Formula & Space group & Method & Unscreened plasma energy (minimum over polarisation directions) [eV] \\
\hline
Ag3SiS4 & #31 & ML-r2SCAN meta-GGA & 1.33 \\
Y2O3Pd9 & #102 & ML-r2SCAN meta-GGA & 1.84 \\
Pt6InAu & #123 & ML-r2SCAN meta-GGA & 5.57 \\
SiTi8N4 & #87 & ML-r2SCAN meta-GGA & 2.13 \\
Ru3Si2 & #127 & ML-r2SCAN meta-GGA & 2.92 \\
GeRh3C2 & #74 & ML-r2SCAN meta-GGA & 2.57 \\
FePt2Au & #166 & ML-r2SCAN meta-GGA & 5.10 \\
Y6AsTe5 & #12 & ML-r2SCAN+rVV10 & 2.47 \\
Mg2ZrIr2 & #65 & ML-r2SCAN meta-GGA & 3.57 \\
Ta3Nb12Zn3Re & P63/mmc & ML-r2SCAN meta-GGA & 2.70 \\
CrNi4Al & #65 & ML-r2SCAN meta-GGA & 3.01 \\
Sc3Hg3Te6Se & Cm & ML-r2SCAN+rVV10 & 0.96 \\